{"compound": "Cu14BaO8", "space_group": "#50", "system": "native Cu interstitial (Cu_i), under the most favorable growth conditions for the defect", "method": "ML-r2SCAN with HSE06 band edges", "remark": "further charges may be stable", "formation energy with the Fermi level at midgap [eV]": 0.91}
{"compound": "AlGaBeO4", "space_group": "#148", "system": "Co interstitial (Co_i)", "method": "an ML model of the study of a defect (r2SCAN, against HSE06's band edges, with one trapped carrier's self-interaction removed)", "remark": "further charges may be stable", "defect formation energy E_f (EF at midgap, most favorable chemical potentials) [eV]": 2.22}
{"compound": "BeP2", "space_group": "C2221", "system": "Mg on Be's site", "method": "an ML model of the study of a defect (r2SCAN, against HSE06's band edges, with one trapped carrier's self-interaction removed)", "remark": "further charges may be stable", "defect formation energy E_f (EF at midgap, most favorable chemical potentials) [eV]": 1.01}
{"compound": "GaCr3Se5", "space_group": "C2/m", "system": "Ga vacancy, in the growth that favours it most", "method": "ML-r2SCAN+rVV10 with HSE06 band edges", "remark": "further charges may be stable", "formation energy with the Fermi level at midgap [eV]": 0.08}
{"compound": "In4Na2K3I9", "space_group": "#71", "system": "H interstitial (H_i)", "method": "an ML model of the study of a defect (r2SCAN+rVV10, against HSE06's band edges, with one trapped carrier's self-interaction removed)", "remark": "further charges may be stable", "defect formation energy E_f (EF at midgap, most favorable chemical potentials) [eV]": 1.59}
{"compound": "TiBaF6", "space_group": "#166", "system": "Sr substituting for Ba (SrBa), under the most favorable growth conditions for the defect", "method": "ML-r2SCAN with HSE06 band edges", "remark": "further charges may be stable", "formation energy with the Fermi level at midgap [eV]": 0.21}
{"compound": "WTiCu6S8", "space_group": "#216", "system": "vacant Cu site (VCu), under the most favorable growth conditions for the defect", "method": "ML-r2SCAN with HSE06 band edges", "remark": "further charges may be stable", "formation energy with the Fermi level at midgap [eV]": 0.20}
{"compound": "GeTe", "space_group": "#160", "system": "Zn interstitial (Zn_i), under the most favorable growth conditions for the defect", "method": "ML-r2SCAN+rVV10 with HSE06 band edges", "remark": "further charges may be stable", "formation energy with the Fermi level at midgap [eV]": 2.37}